Predictions of a model fitted to DFT (not first-principles results)

[ML-r²SCAN] Sn2TaIrO6 [C2/m]: site magnetic moment (max.) = 0.42 μ_B
[ML-r²SCAN+U] Ni3TiO5 [#4]: site magnetic moment (max.) = 1.67 μ_B
[ML-r²SCAN] Ir2TaSi [#225]: site magnetic moment (max.) = 0.349 μ_B
[ML-HSE06] Ag3CoIn2O6 [#70]: site magnetic moment (max.) = 2.47 μ_B
[ML-r²SCAN] Co3Cu5 [#88]: site magnetic moment (max.) = 1.86 μ_B
[ML-r²SCAN] Mn13Ag3 [#221]: site magnetic moment (max.) = 4.2 μ_B
[ML-r²SCAN] La2CuPd [#164]: site magnetic moment (max.) = 0.080 μ_B
[ML-r²SCAN] CeZr6Hf16ReO48 [C2/m]: site magnetic moment (max.) = 1.26 μ_B
[ML-r²SCAN] IrRhAl [#164]: site magnetic moment (max.) = 0.330 μ_B
[ML-r²SCAN+rVV10] NiTe4Pd4Rh3 [P4/mmm]: site magnetic moment (max.) = 0.68 μ_B
[ML-r²SCAN] Fe2SbO [P21/m]: site magnetic moment (max.) = 3.11 μ_B
[ML-PBE0] Ba3Fe8MoF32 [#1]: site magnetic moment (max.) = 4.0 μ_B